# Predictions of a model fitted to DFT for real and hypothetical materials (not calculations)

With ML-r2SCAN+rVV10 with HSE06 band edges, we obtain for P-31m Ta2N(0001) on P63/mmc AlS(0001) (remark: this method failed a lab check) an n-type SBH of 1.0 eV. With ML-r2SCAN+rVV10, we obtain for I-42d AgAlSe2(101) on Im-3m K(100) (remark: this method failed a lab check) a work of separation per unit area of 0.9 J/m2. With ML-r2SCAN with HSE06's shift, we obtain for melt-quenched amorphous W11.6Nb11.3La3.7Ti1.7O71.8 (remark: a learned potential made the glass; this method failed a lab check) an estimated Tauc optical gap of 4.2 eV. Calculations on Zn and Rh on each other's sites in La4RhZn [F-43m] (charge: 0) with ML-r2SCAN meta-GGA yield a formation energy of a pair of neighbouring anti-site defects of 0.6 eV. With an ML model of a learned potential, we obtain for melt-quenched amorphous SiTeSe (atomic ratio Si:Te:Se = 20:13:67) a dens. of 3.7 g/cm3. With ML-r2SCAN meta-GGA, we obtain for tetragonal Ga2Ni6N [No. 123] an E_form of -0.2 eV per atom. Calculations on orthorhombic Ti2Pa3ULi6N12 [No. 63] with ML-r2SCAN meta-GGA yield an electronic part of the relative permittivity (εel) of 8. With ML-r2SCAN meta-GGA, we obtain for a pair of Ir_Mg and Mg_Ir antisite defects in hexagonal Ir3Mg [No. 194] (charge: 0) a formation energy of a pair of neighbouring anti-site defects of 1.3 eV. With ML-HSE06 hybrid DFT, we obtain for triclinic CdZn3Mg4As4F4 [No. 1] an electronic part of the relative permittivity (εel) of 6.2. Calculations on tetragonal PbLi2GeO4 [No. 121] with ML-r2SCAN meta-GGA yield a static dielectric constant κ of 26. Calculations on monoclinic GeP (germanium monophosphide) [No. 12] with ML-DD-RSH-CAM yield an estimated energy gap of 1.2 eV. Calculations on a Zr2Si/BeTe(001) Schottky contact with ML-r2SCAN with HSE06 band edges (remark: this method failed a lab check) yield an n-type SBH of 1.6 eV. Calculations on monoclinic C4H10Hg2O6P2 [No. 14] with ML-r2SCAN+rVV10 yield an electron effective mass m* of 1.1 mₑ. Calculations on tetragonal PtRh5Hf2B [No. 123] with ML-r2SCAN meta-GGA yield an E_form of -0.9 eV per atom. With ML-r2SCAN+rVV10, we obtain for triclinic ZrCsTe3 [No. 1] a mh* of 0.9 mₑ. With an ML model of the study of adsorption in HSE06 (starting from r2SCAN's structures), we obtain for the tetragonal Al4Ni15Mg(102) surface [No. 123] a ΔE_ads(OH) at the HSE06 level of -0.8 eV.